A fitted model's guesses for materials that may not exist (not first-principles results)

When InLiP2Se6 [C2] is calculated with ML-r2SCAN+rVV10 shifted to the HSE06 gap, the refractive index at 589 nm is 3.0. We ran ML-r2SCAN+rVV10 shifted to the HSE06 gap on Y2S3 [Fddd] and found that its refractive index at 589 nm is 2.5. We ran ML-r2SCAN+U shifted to the HSE06 gap on Y2SFeO7 [Imma] and found that its refractive index at 589 nm is 1.9. We ran ML-r2SCAN+U+rVV10 shifted to the HSE06 gap on MnSbO2Cl [P1] and found that its refractive index at 589 nm is 2.2. We ran ML-r2SCAN shifted to the HSE06 gap on YHfN2F [P-3m1] and found that its refractive index at 589 nm is 2.5. When TiSe2O6 [P21/c] is calculated with ML-r2SCAN+U shifted to the HSE06 gap, the refractive index at 589 nm is 2.1. We ran ML-r2SCAN shifted to the HSE06 gap on Gd(OH)Se [P21/m] and found that its refractive index at 589 nm is 2.4. We ran ML-r2SCAN shifted to the HSE06 gap on Ba4SnF10 [I4/m] and found that its refractive index at 589 nm is 1.6. We ran ML-r2SCAN shifted to the HSE06 gap + spin-orbit coupling on In6Pb8OF32 [R-3] and found that its refractive index at 589 nm is 1.8. When TcLa2O5 [I4/m] is calculated with ML-r2SCAN shifted to the HSE06 gap, the refractive index at 589 nm is 2.5. We ran ML-r2SCAN shifted to the HSE06 gap on Ca5Gd8Be4O21 [I4/m] and found that its refractive index at 589 nm is 2.0. When Nd2Zn2S5 [Pbam] is calculated with ML-r2SCAN shifted to the HSE06 gap, the refractive index at 589 nm is 2.9. When Ba4VAsPtO10 [P21] is calculated with ML-r2SCAN shifted to the HSE06 gap, the refractive index at 589 nm is 2.0. When LuMgInSe2S2 [R-3m] is calculated with ML-r2SCAN+rVV10 shifted to the HSE06 gap, the refractive index at 589 nm is 2.6. We ran ML-r2SCAN shifted to the HSE06 gap on CaZrSe3 [R3c] and found that its refractive index at 589 nm is 3.7. When SnGe3Se4 [Pmn21] is calculated with ML-r2SCAN+rVV10 shifted to the HSE06 gap, the refractive index at 589 nm is 5.0. When Li2NiO2 [Immm] is calculated with ML-r2SCAN shifted to the HSE06 gap, the refractive index at 589 nm is 2.0. When Si9H18ClFO2 [Cmc21] is calculated with ML-r2SCAN+rVV10 shifted to the HSE06 gap, the refractive index at 589 nm is 1.8. When MgMn2Sb4O12 [R-3m] is calculated with ML-r2SCAN shifted to the HSE06 gap, the refractive index at 589 nm is 2.0. We ran ML-r2SCAN+rVV10 shifted to the HSE06 gap on In3HgAsO7 [Pnma] and found that its refractive index at 589 nm is 2.2. When NaSrPSe4 [P21/m] is calculated with ML-r2SCAN+rVV10 shifted to the HSE06 gap, the refractive index at 589 nm is 2.5. When CaSrBN2Cl [P21/m] is calculated with ML-r2SCAN shifted to the HSE06 gap, the refractive index at 589 nm is 1.9. When Ru4AuNa3O12 [R3] is calculated with ML-r2SCAN shifted to the HSE06 gap, the refractive index at 589 nm is 3.5. We ran ML-r2SCAN+rVV10 shifted to the HSE06 gap on C6H16Na2Br4N2 [P21/c] and found that its refractive index at 589 nm is 1.7.